crystal; symmetry; system; theory; remark; result
Na(110) (Im-3m) on top of BaHI(001) (P4/nmm); -; -; ML-r2SCAN+rVV10; this method failed a lab check; work of separation 0.18 J/m²
cadmium tetraphosphide; P21/c, No. 14; As at the P position (AsP), in the growth environment that most promotes this defect; ML-r2SCAN with HSE06 band edges; further charges may be stable; formation energy with Fermi level in mid gap 0.05 eV
LaIr2/AlP(110) Schottky junction; -; -; ML-DFT (r2SCAN); -; interface energy 0.44 J/m²
Hf3AlNi3SnAs4O24; P-1, No. 2; -; ML-DFT (r2SCAN); -; formation energy -2.08 eV/atom